Rough figures, taken from calculations and perturbed at random.

For a complex of a La-for-Zr substitution and a Mg-for-Hf substitution in ordered Hf0.5Zr0.5O2 (Pc, long-range-ordered alloy), the metastable transition level above valence band (-2/-3) at the approximate DFT-HSE06 level of theory is about 1.31 eV.
The metastable transition level above valence band (0/-1) that approximate DFT-r2SCAN assigns to La on Zr's site next to La on Zr's site in HfZrO4 (Pc, an ordered alloy) (remark: La_Zr–La_Zr(0) has rearranged away from the named sites; the host may rearrange around La_Zr–La_Zr(0)) is about 0.9 eV.
Question: For a complex of a F-for-O substitution and an O vacancy in ordered Hf0.5Zr0.5O2 (Pc, long-range-ordered alloy), what is the metastable transition level above valence band (-2/-3) in approximate PBE0? Answer: about 5.03 eV.
As for a Ba-for-Zr substitution in monoclinic zirconium dioxide (P2_1/c), the metastable transition level above valence band (-1/-2) with approximate DFT-HSE06 comes out at about 0.78 eV.
In the case of C on O's site next to C on O's site in HfO2 (Pca21) (remark: a level of C_O–C_O may be missing), the metastable transition level above valence band (-2/-3) from approximate DFT-HSE06 is 6.1 eV.
Result for a complex of a N-for-O substitution and an O vacancy in rhombohedral LAO (remark: N_O–v_O(+5) may not be converged), approximate DFT-HSE06 level, metastable transition level above valence band (+5/+4): about 1.0 eV.
For a complex of a C-for-O substitution and a Hf-for-Al substitution in sapphire (aluminum oxide), approximate DFT-HSE06 gives the metastable transition level above valence band (-1/-2) as about 7.95 eV.
